Estimates for ideal, clean interfaces

Calculations on Pmn21 Cu2CdSiSe4(110) on P63/mmc MnTe(10-10) with ML-predicted r2SCAN+rVV10 yield a work of separation of 0.3 J/m². With ML-predicted r2SCAN+rVV10, we obtain for bcc W (111) on a cubic YB12 (111) substrate a work of separation of 5.34 J/m². Calculations on bcc Na (111) on a hexagonal Ru (0001) substrate with ML-predicted r2SCAN+rVV10 yield a work of separation of 1.6 J/m². With ML-predicted r2SCAN+rVV10, we obtain for Fm-3m TaN(100) on Fd-3m LiGa(111) a work of separation of 1.57 J/m².